# Predictions of a model fitted to DFT for possibly hypothetical materials

Q: What does ML-r2SCAN meta-GGA give for monoclinic In₂Na₂S₆Se (space group C2/m)?
A: The hole mass is 1.4 m_e.

Task: estimate the ML-r2SCAN+rVV10 result for tetragonal BrGdPo (space group P4/nmm).
Answer: hole mass 0.4 m_e

Q: What does ML-r2SCAN+U+rVV10 give for trigonal Cl₆KLiPu (space group P3̄1c)?
A: The hole mass is 12 m_e.

Q: What does ML-r2SCAN meta-GGA give for Sr(N3)Cl (space group P21/m)?
A: The hole mass is 4 m_e.